{"formula": "In3Ni in contact with Al2O3, interfacial oxygen 4.5 nm⁻²", "xc": "ML-DFT (r2SCAN)", "remark": "a learned potential made the glass", "unrelaxed work of separation [J/m²]": 2.11}
{"formula": "MgFe3Al2", "sg": "P-3m1", "xc": "ML-DFT (r2SCAN)", "formation energy [eV/atom]": -0.02}
{"formula": "junction between Ga0.5625In0.4375As and Ga0.125In0.875As, coherently strained to (001)-oriented GaSb", "xc": "ML-HSE06 + spin-orbit coupling", "remark": "this method failed a lab check", "electron barrier from the first layer into the second [eV]": -0.08}
{"formula": "Fm-3m HoS(100) on P21 HfCO4(001) [ferroelectric hafnia (100)]", "xc": "ML-r2SCAN+rVV10 with HSE06 band edges", "remark": "this method failed a lab check; 4f levels left out", "electron barrier [eV]": 1.20}